Estimates from a network trained on simulations for possibly hypothetical materials (not calculations):

| Crystal | Symmetry | Functional | Plasmonic quality −ε1/ε2 at 633 nm |
|---|---|---|---|
| Ti8Cl3Te2N3 | Amm2 | ML-DFT-r2SCAN | 0.1 |